Estimates for ideal, clean interfaces

Ti3AlC2(0001) (P63/mmc) on Pm(0001) (P63/mmc) was studied in surrogate r²SCAN+rVV10, where its separation work equals 2.92 J m⁻².
Au(111) (Fm-3m) on Mo3Al2C(100) (P4132) was studied in surrogate r²SCAN+rVV10, where its separation work equals 3.01 J m⁻².
Within surrogate r²SCAN+rVV10, RuO2(100) (P42/mnm) on NbAs2(20-1) (C2/m) is found to have a separation work of 1.55 J m⁻².
LaZn(111) (Pm-3m) on K2Pt(111) (Fm-3m) was studied in surrogate r²SCAN+rVV10 (remark: this method failed a lab check: work of separation), where its separation work equals 1.76 J m⁻².
Cu2SnTe3(010) (Imm2) on Bi2Sn2O7(110) (Fd-3m) was studied in surrogate r²SCAN+rVV10 (remark: this method failed a lab check: work of separation), where its separation work equals 0.32 J m⁻².
Cmcm Fe3Al2Si4(021) on Im-3m Fe(110) was studied in surrogate r²SCAN+rVV10, where its separation work equals 4.28 J m⁻².
Within surrogate r²SCAN+rVV10, WC(10-10) (P-6m2) on CoCr2O4(100) (Fd-3m) (remark: this method failed a lab check: work of separation) is found to have a separation work of 1.98 J m⁻².
Within surrogate r²SCAN+rVV10, Yb3Si5(10-11) (P-62m) on Ag(110) (Fm-3m) is found to have a separation work of 2.02 J m⁻².
Within surrogate r²SCAN+rVV10, MoP2(111) (Cmc21) on ScB2(11-20) (P6/mmm) is found to have a separation work of 2.99 J m⁻².
Within surrogate r²SCAN+rVV10, Li3Sb(110) (Fm-3m) on Li2AgSb(110) (F-43m) is found to have a separation work of 1.34 J m⁻².
Fm-3m PbTe(110) on Cmcm CaPtO3(110) was studied in surrogate r²SCAN+rVV10, where its separation work equals 1.13 J m⁻².
Within surrogate r²SCAN+rVV10, RuAl(110) (Pm-3m) on Pa(101) (I4/mmm) is found to have a separation work of 4.77 J m⁻².